About these data: all values are estimated by a machine-learned model of the named method and are neither calculated nor measured. Some random noise has been added.

In the case of an interface between Ir and Si(110) containing a single Cu interstitial (remark: an idealized interface), the segregation energy (final minus initial energy as the dopant leaves the semiconductor interior for the best interface site) from surrogate DFT (r2SCAN) is -1.10 eV.
System: one Au atom in an interstitial position at the Ge(110) face beneath a layer of La (remark: an idealized interface); functional: surrogate DFT (r2SCAN); segregation energy: -3.91 eV.
Next is a layer of TiN(001) on a substrate of La-terminated La2SiO5(010) (X1 oxyorthosilicate type) with 8.9e14 C atoms per square centimetre sandwiched between them (remark: this method failed a lab check: a work of adhesion's change between two substrates), where surrogate r2SCAN+rVV10 puts the relaxed work of separation (impurity left on the energetically preferred surface) at about 0.91 J/m².
For the relaxed separation energy per unit area of a layer of Au(111) on a substrate of RhSi(001) (FeSi type) with 0.87 ML of O sandwiched between them (remark: this method has passed no lab check, and failed one on pairs that react), surrogate r2SCAN+rVV10 yields 0.5 J/m².
Surrogate hybrid DFT (HSE06) | Mn on Sn's site next to interstitial F in rutile SnO2 (P42/mnm) | binding energy (neutral pair from neutral constituents, positive = bound) | 2.19 eV
The surrogate r2SCAN+rVV10 result for the relaxed film-substrate work of separation of an overlayer of RuAl(110) on YB2(10-11) (aluminium diboride type) with 1.1e15 O atoms per square centimetre at the buried interface (remark: this method has passed no lab check, and failed one on pairs that react) is 0.9 J/m².
Surrogate r2SCAN+rVV10 | a film of W(110) on Ta-terminated TaN(0001) (tungsten carbide structure) with 0.86 ML of Cl at the interface (remark: this method has passed no lab check, and failed one on pairs that react) | work of separation after relaxation | 1.4 J/m²
The surrogate r2SCAN+rVV10 result for the film-substrate work of separation (including relaxation, with the impurity remaining on the surface where it is more stable) of the Pt(111)/Nb2O5(111) (B-type pentoxide type) stack with F at 3.0 atoms per nm² between the layers (remark: this method failed a lab check: a work of adhesion's change between two substrates) is 0.96 J/m².
